Within ML-DFT-r2SCAN, Si(111) with a V₃Pt overlayer, with segregated Y is found to have an interface energy per unit area of 0.02 J/m^2.
Within ML-DFT-r2SCAN, ZrZn2 on 3C-SiC(110) is found to have an interface energy per unit area of 1.76 J/m^2.
Within ML-DFT-r2SCAN, InAlAs₂(001) with a ZrB₂ overlayer is found to have an interface energy per unit area of 1.62 J/m^2.
Within ML-DFT-r2SCAN, Si(111) with a HfNi₂Si₂ overlayer is found to have an interface energy per unit area of 1.06 J/m^2.
Within ML-DFT-r2SCAN, O-terminated diamond(111) with a VN overlayer is found to have an interface energy per unit area of -4.97 J/m^2.
Within ML-DFT-r2SCAN, Si(111) with a Pd₂Ge overlayer, with segregated S is found to have an interface energy per unit area of 0.28 J/m^2.
Zr3Au on diamond(001) was studied in ML-DFT-r2SCAN, where its interface energy per unit area equals 2.86 J/m^2.
Within ML-DFT-r2SCAN, InAs(110) with a Zr₃Ga₂ overlayer is found to have an interface energy per unit area of -0.29 J/m^2.
Within ML-DFT-r2SCAN, PtGe on 6H-SiC(0001) is found to have an interface energy per unit area of 1.16 J/m^2.
Within ML-DFT-r2SCAN, 6H-SiC(0001) with an Y₅Ge₃ overlayer is found to have an interface energy per unit area of 1.57 J/m^2.
Within ML-DFT-r2SCAN, ZnSe(001) with a Ta₂Si overlayer is found to have an interface energy per unit area of 1.21 J/m^2.
Within ML-DFT-r2SCAN, TaB on β-Ga2O3(100) is found to have an interface energy per unit area of 1.25 J/m^2.
Within ML-DFT-r2SCAN, 3C-SiC(001) with a NbAu₂ overlayer is found to have an interface energy per unit area of 1.74 J/m^2.
Within ML-DFT-r2SCAN, InGaAs₂(110) with an YCu₅ overlayer is found to have an interface energy per unit area of 0.16 J/m^2.
Si(110) with a PdBi₂ overlayer was studied in ML-DFT-r2SCAN, where its interface energy per unit area equals 0.53 J/m^2.
Within ML-DFT-r2SCAN, ZnO(0001̄) with a Pt₂Ga₃ overlayer is found to have an interface energy per unit area of 1.03 J/m^2.
Within ML-DFT-r2SCAN, InAs(001) with a Ni₃Ge overlayer is found to have an interface energy per unit area of 1.04 J/m^2.
Within ML-DFT-r2SCAN, CdZnTe₂(110) with a RuB₂ overlayer is found to have an interface energy per unit area of 1.49 J/m^2.
ZnTe(001) with a Cu overlayer was studied in ML-DFT-r2SCAN, where its interface energy per unit area equals 1.14 J/m^2.
ZrMo2 on Ge(110) was studied in ML-DFT-r2SCAN, where its interface energy per unit area equals 0.05 J/m^2.
Within ML-DFT-r2SCAN, O-terminated diamond(001) with a Hf₂Ga₃ overlayer is found to have an interface energy per unit area of -4.15 J/m^2.
Within ML-DFT-r2SCAN, AlGaSb₂(001) with a Ta₂Si overlayer is found to have an interface energy per unit area of 1.40 J/m^2.
Within ML-DFT-r2SCAN, AlGaAs₂(110) with a NbIr overlayer is found to have an interface energy per unit area of 0.95 J/m^2.
Within ML-DFT-r2SCAN, GaSb(110) with an ErPt₂ overlayer is found to have an interface energy per unit area of 0.35 J/m^2.